# Values estimated by a neural network

- (10-1) K4Si5Ge5Pd2S24 surface (P21/c): ML-r2SCAN ionization energy 5.18 eV
- double-layer YS3: ML-r²SCAN+rVV10 (remark: this method failed a lab check) separation work 0.328 J/m2
- junction between KTa0.5Nb0.5O3 and BaSn0.25Ti0.75O3 on a (001) PbHfO3 substrate: an ML model of a dielectric-dependent hybrid + spin-orbit coupling (remark: this method failed a lab check) valence band step from BaSn0.25Ti0.75O3 to KTa0.5Nb0.5O3 0.17 eV
- (102) Cd3BeS4 surface (I-42m): ML-r²SCAN+rVV10 ionization energy 6.42 eV
- Li2Be9Co3H2Pt (I4/mmm): ML-r2SCAN plasma frequency 3.72 eV
- BaMg2P2(0001) on top of CuGaS2(101): ML-r²SCAN+rVV10 with HSE06 band edges valence band step from CuGaS2 to BaMg2P2 0.23 eV
- Bi(01-12)/ML phosphorene contact: ML-r²SCAN+rVV10 unrelaxed separation energy per unit area 0.40 J/m2
- CoZn13 on Si(110), with segregated Ga: ML-r2SCAN γ_int 0.81 J/m2
- Ca3Ga2As4 (C2/c), As-on-Ga antisite (AsGa), at the chemical potential limit most favorable to the defect: ML-r²SCAN with HSE06 band edges (remark: further charges may be stable) midgap formation energy 1.16 eV
- film of CoSi(110) on tetragonal ZrO2(101): ML-r²SCAN+rVV10 with HSE06 band edges (remark: this method failed a lab check) φ_Bn 1.63 eV
- CaZn8 (P-1): ML-r2SCAN rigidity modulus 32.8 GPa
- LiPbAt3 (P3m1): ML-r²SCAN+rVV10 conduction-band effective mass 0.31 m_e
- Rb8Sb2Se (Immm), As substitutional on Se (AsSe), at the chemical potential limit most favorable to the defect: ML-r²SCAN with HSE06 band edges (remark: further charges may be stable) midgap formation energy 0.33 eV
- junction between β-Al1.25In0.25Ga0.5O3 and β-AlIn0.5Ga0.5O3 on a (010) β-Ga2O3 substrate: an ML model of a dielectric-dependent hybrid + spin-orbit coupling (remark: this method failed a lab check) conduction band step from β-Al1.25In0.25Ga0.5O3 to β-AlIn0.5Ga0.5O3 -0.72 eV
- Hg(SH)F (P21/c): ML-HSE06 ion-clamped dielectric constant 4.06
- In3AlP4 (I-42m), Al vacancy, in the growth that favours it most: ML-r²SCAN+rVV10 with HSE06 band edges (remark: further charges may be stable) midgap formation energy 2.74 eV
- CaNi2Sn2 (P4/nmm): ML-r2SCAN plasma frequency 4.76 eV
- Ag(100)/ML ZrS2 contact: ML-r²SCAN+rVV10 with HSE06 band edges (remark: this method failed a lab check) φ_Bn 0.31 eV
- (113) Y2ZnGe surface (P21/m): ML-r2SCAN E_vac − E_F 3.57 eV
- Gd3Zn3Cr2Fe2O18 (P-1), neutral Gd vacancy, Gd-rich: ML-r²SCAN+U defect formation energy 12.67 eV
- MnTiWO6 (C2/c), W interstitial (W_i): ML-r²SCAN with HSE06 band edges (remark: further charges may be stable) E(-1/0) - E_VBM 2.69 eV
- amorphous SiO2/HfO2 with a mixed-oxide dipole layer (75% Ce, 25% Tc): ML-r2SCAN (remark: a learned potential made the glass; this method failed a lab check; the HfO2 is largely crystalline) threshold voltage shift ΔV_th -0.452 V
- (110) Zr3Sc5 surface (Cmcm): ML-r2SCAN r²SCAN adsorption energy of S -3.88 eV
- CePd7O16 (R-3m): ML-r2SCAN bulk modulus K 88 GPa